## Th2Al [I4/mcm]
ML-r²SCAN results
elastic modulus c33: 105 GPa

## Ca4HfNi6O15 [P63mc]
ML-r2SCAN+U results
elastic modulus c33: 230 GPa

## TiFeMoAl [P312]
ML-r²SCAN results
elastic modulus c33: 280 GPa

## lanthanum hydroxide oxide [P6_3/mcm]
ML-r²SCAN results
elastic modulus c33: 141 GPa

## V2MnB2 [Immm]
ML-r²SCAN results
elastic modulus c33: 453 GPa

## Yb2FeGe2 [P4/mbm]
ML-r²SCAN results
elastic modulus c33: 123 GPa

## I2Br3Cl3 [P-1]
ML-r2SCAN+rVV10 results
elastic modulus c33: 22 GPa

## CaY4Zn5 [P4/mmm]
ML-r²SCAN results
elastic modulus c33: 95 GPa

## Y6C2O2N [C2/m]
ML-r²SCAN results
elastic modulus c33: 228 GPa

## Hf2AlIn [P4mm]
ML-r²SCAN results
elastic modulus c33: 150 GPa

## potassium indium double tungstate [P-3m1]
ML-r²SCAN results
elastic modulus c33: 38 GPa

## CrNi9Ru2 [P4/mmm]
ML-r²SCAN results
elastic modulus c33: 299 GPa

## C9H6FeO8 [P-1]
ML-r2SCAN+rVV10 results
elastic modulus c33: 42 GPa

## SrCdNi2In4 [Amm2]
ML-r²SCAN results
elastic modulus c33: 94 GPa

## Sr3Sn6Ge23Se18 [P2/m]
ML-r2SCAN+rVV10 results
elastic modulus c33: 67 GPa

## Sr2CuSi3W4 [P-4m2]
ML-r²SCAN results
elastic modulus c33: 168 GPa

## Na5Hf2Zr3As10 [Pmm2]
ML-r²SCAN results
elastic modulus c33: 80 GPa

## BaMg4Cu [Pmma]
ML-r²SCAN results
elastic modulus c33: 50 GPa

## Y2ZnGa2 [C2/m]
ML-r²SCAN results
elastic modulus c33: 150 GPa

## ScZrCu2 [P4/mmm]
ML-r²SCAN results
elastic modulus c33: 153 GPa

## Ti2RhIn [P4/mmm]
ML-r²SCAN results
elastic modulus c33: 196 GPa

## Ba4AgAu3 [Pmm2]
ML-r²SCAN results
elastic modulus c33: 44 GPa

## Sr8NiAu3 [C222]
ML-r²SCAN results
elastic modulus c33: 35 GPa

## WMoSi2P6 [P-3m1]
ML-r²SCAN results
elastic modulus c33: 71 GPa

## BiNb2S4 [R-3]
ML-r2SCAN+rVV10 results
elastic modulus c33: 119 GPa

## Sr2Mn(HPO4)2(H2PO4)2 [P2_1/c]
ML-r2SCAN+U results
elastic modulus c33: 105 GPa

## BaV4W4O23 [Pnma]
ML-r²SCAN results
elastic modulus c33: 78 GPa

## WNi9Sn2 [P4/mmm]
ML-r²SCAN results
elastic modulus c33: 280 GPa

## BaInSbO [P6_3mc]
ML-r²SCAN results
elastic modulus c33: 58 GPa

## Hf9Ti3P10 [Pmna]
ML-r²SCAN results
elastic modulus c33: 260 GPa

## Y2MnRhSi4 [Amm2]
ML-r²SCAN results
elastic modulus c33: 206 GPa

## Cs2Zr3OF12 [R-3m]
ML-r²SCAN results
elastic modulus c33: 79 GPa